Estimated by a model fitted to DFT

At the estimated HSE06 level, the C interstitial adjacent to one Ag atom in place of a host Si atom in silicon shows a binding energy of the complex formed via Ag_Si(-1) + C_i(0) → Ag_Si–C_i(-1) of 1.6 eV.
According to ML-HSE06, a nearest-neighbor pair of O on the F site and a Mg_Ca substitution in fluorite CaF2 has a binding energy with pair and constituents neutral of 0.32 eV.
According to ML-r2SCAN, the -2 state of the C interstitial in Cu2O (Pn-3m) (cuprite) has a migration barrier of 1.17 eV.
At the ML-estimated HSE06 level, Cd on B's site next to K on B's site in bulk hexagonal BN (remark: shallow levels aren't counted) shows a +1/0 transition level relative to the CBM (downward) of 3.8 eV.
According to surrogate DFT-HSE06, vanadium diffusing interstitially in zinc-blende ZnS (q = 0) has a migration barrier of 1.14 eV.
According to ML-estimated HSE06, the Cl interstitial and a single Ga atom replacing O side by side in wurtzite BeO (P63mc) has a complex binding energy for total charge +6 of -0.95 eV.
According to ML-predicted HSE06, a single Hf atom replacing Zn paired with Cu at an interstitial site at nearest-neighbour distance in ZnTe (F-43m) has a binding energy (positive if they attract) (Hf_Zn(0) + Cu_i(+1) → Hf_Zn–Cu_i(+1)) of 0.43 eV.
At the ML-HSE06 level, a nearest-neighbor pair of a Ti_Zr substitution and Mn on the Zr site in m-ZrO2 shows a binding energy for Mn_Zr(+2) + Ti_Zr(0) → Mn_Zr–Ti_Zr(+2) of 0.17 eV.
At the ML-predicted HSE06 level, a single Cu interstitial immediately neighbouring C substituting for Hf in baddeleyite-type HfO2 (remark: shallow levels aren't counted) shows a transition level below conduction band (+4/+3) of 5.59 eV.
At the ML-predicted HSE06 level, As at a site normally held by N and In occupying one Al site on neighbouring sites in wurtzite AlN shows a pair binding energy for a Fermi level at the valence band's top of 0.39 eV.
At the ML-estimated HSE06 level, a F atom occupying an As site paired with an extra, interstitial H atom in zinc-blende GaAs shows a fixed-charge binding energy for F_As(0) + H_i(-1) → F_As–H_i(-1) of 1.51 eV.
According to estimated HSE06, a S atom occupying a Te site paired with a Ti atom occupying a Cd site in zinc-blende CdTe has a reaction energy gain for S_Te(0) + Ti_Cd(+1) → S_Te–Ti_Cd(+1) of 0.09 eV.
According to surrogate HSE06, the Ga_O-Ga_Zn complex in wurtzite ZnO has a binding energy (Fermi level at the valence band's top) of -1.24 eV.
According to estimated HSE06, fluorine on the oxygen site next to a Ga_O substitution in rutile GeO2 (P42/mnm) (remark: shallow levels aren't counted) has a location of ε(+4/+2) above the valence band edge of 1.5 eV.
According to estimated HSE06, a complex of a vacant gallium site and a copper atom at an interstitial site in β-Ga2O3 (remark: shallow levels aren't counted) has a E_C − ε(0/-1) of 2.21 eV.
According to estimated HSE06, the Be interstitial paired with Cd at a site normally held by C at nearest-neighbour distance in 3C-SiC has a E_B (neutral) of 4.49 eV.
At the estimated HSE06 level, the Ti_Mo substitutional defect immediately neighbouring the B_Mo substitutional defect in 2H-MoS2 shows a binding energy (positive if they attract) (Fermi level at the valence band's top) of 0.56 eV.
At the ML-predicted HSE06 level, the Fe-on-Al substitution directly beside substitutional La on the Al site in α-Al2O3 (R-3c) shows a binding energy in the neutral charge state of 0.31 eV.
According to estimated HSE06, C on La's site next to Fe on La's site in hexagonal La2O3 (P-3m1) (remark: shallow levels aren't counted) has an energy of the +5/+4 transition above the valence band top of 0.08 eV.
According to surrogate HSE06, Zn substituting for Ga beside a Mg atom occupying a Ga site in zinc-blende GaSb has a binding energy, neutral complex from neutral partners of -0.07 eV.
At the estimated HSE06 level, P at a site normally held by Ge immediately neighbouring the S-on-Ge substitution in diamond-cubic Ge shows a binding energy for all-neutral constituents of 0.92 eV.
According to ML-HSE06, a beryllium atom occupying a zirconium site next to carbon at an oxygen site in Hf0.5Zr0.5O2 in hafnia's polar orthorhombic form, with Hf and Zr in alternate (001) planes has a binding energy (positive if they attract) (Be_Zr(-2) + C_O(+2) → Be_Zr–C_O(0)) of 2.7 eV.
According to ML-predicted HSE06, the nearest-neighbour configuration of P occupying one Ga site and Ga occupying one N site in wurtzite GaN (P63mc) has a binding energy at E_F = mid-gap of 1.51 eV.
At the surrogate r2SCAN level, Nb_Mg with a neighbouring V_Mg [0] in rock-salt MgO shows a migration barrier of 3.36 eV.
At the estimated r2SCAN level, interstitial Ca diffusion in Sc2O3 (Ia-3) (bixbyite, charge +2) shows a migration enthalpy of 1.83 eV.
At the surrogate HSE06 level, an empty N lattice site with Lu on the Si sublattice as its nearest neighbour in beta-Si3N4 shows a binding energy of the neutral pair of 4.66 eV.
At the ML-HSE06 level, S on the O sublattice paired with the F-on-O substitution at nearest-neighbour distance in alpha-quartz SiO2 (remark: shallow levels aren't counted) shows a E(+1/-1) − E_VBM of 5.11 eV.
At the ML-estimated HSE06 level, the nearest-neighbour pair of a single Fe interstitial and the Na_i defect in zinc-blende GaP (F-43m) shows a binding energy when E_F lies at the conduction band's bottom of 0.15 eV.
At the estimated HSE06 level, I migration by the vacancy mechanism in LiTaO3 (R3c) (rhombohedral, on O's site, paired with a vacancy of O, charge +1) shows an activation energy for migration of 3.71 eV.
At the estimated HSE06 level, Sr in place of one Sn atom beside substitutional K on the Sn sublattice in litharge-type SnO shows a pair binding energy at total charge -1 of 0.01 eV.
At the ML-HSE06 level, the Mn interstitial paired with B occupying one C site at nearest-neighbour distance in diamond (remark: shallow levels aren't counted) shows a thermodynamic 0/-1 level above the valence band of 5.12 eV.
According to ML-estimated HSE06, Si on Zn's site next to a vacancy of Se in zinc-blende ZnSe has a binding energy in the neutral charge state of 1.51 eV.